Learned estimates of DFT results for known or invented materials:

When O on C's site in GeC (P63mc) is calculated with ML-HSE06 hybrid DFT (remark: further charges may be stable), the charge-state transition level (+1/0) referenced to the VBM is 1.86 eV.